Learned estimates of DFT results for real and hypothetical materials (not simulated directly)

formula; space group; system; functional; energy cost of swapping two nearby atoms [eV]
HfPd3; I4/mmm; Pd and Hf on each other's sites, charge: 0; ML-r²SCAN; 2.7
Mo3N4; Pm-3m; Mo/N site exchange, charge: 0; ML-r²SCAN; 6.9
La16Mg11Co6; Fmm2; La/Mg site exchange, charge: 0; ML-r²SCAN; 0.6
Ti3FeNi3Sn; C2; Ti/Ni site exchange, charge: 0; ML-r²SCAN; 0.8
AcBrClF; R3m; Br/Cl site exchange, charge: 0; ML-r²SCAN; -0.1
Sc11Zn10; I4/mmm; Zn/Sc site exchange, charge: 0; ML-r²SCAN; 1.3
ordered Mg0.5Zn0.5Se; P-4m2; Mg/Zn site exchange, charge: 0; ML-r²SCAN+rVV10; -0.1
C7H3Li2NO4; C2/c; N/O site exchange, charge: 0; ML-r²SCAN+rVV10; 2.3
CsLaSiS4; P21; La/Cs site exchange, charge: 0; ML-r²SCAN+rVV10; 2.5
molybdenum diboride (MoB2); P6/mmm; B/Mo site exchange, charge: 0; ML-r²SCAN; 6.0
Y2ZrSe5; Pnma; Y/Zr site exchange, charge: 0; ML-r²SCAN; 0.9
dicalcium magnesium disilicate (Ca2MgSi2O7); P21/c; Ca/Si site exchange, charge: 0; ML-r²SCAN; 4.7